Machine-learned estimates follow: all values approximate what the named method would give, and none is a calculation or measurement. Some random noise has been added.

We consider AgMg(110)/W2B(101) (CuAl2 structure) with 2.5e14 B atoms per square centimetre between film and substrate (remark: this method has passed no lab check, and failed one on pairs that react), for which the ML-r2SCAN+rVV10 impurity-modified work of separation is 2.94 J/m².
With ML-HSE06, the pairing energy (isolated neutral defects minus neutral pair, positive if bound) for a pair of adjacent defects in Cu2O comprising interstitial vanadium and an extra Hf atom between lattice sites is about 2.2 eV.
In this work, the neutral-pair binding energy for substitutional Cu and the Au-on-Si substitution side by side in Si at the ML-HSE06 level is 1.0 eV.
Modelling a single In4V defect in silicon after capturing one H atom in an interstitial position (remark: all defects neutral) with ML-HSE06, one finds that the interstitial-to-cluster binding energy is 1.4 eV.
The ML-r2SCAN number for the work of adhesion (energy per area to part the interface into relaxed surfaces, leaving the impurity where the energy is lower) of the In(101)/C-ended WC(0001) (tungsten carbide structure) junction incorporating C at a dose of 4.6e14 cm^-2 (remark: not checked against measurements) is 1.5 J/m².
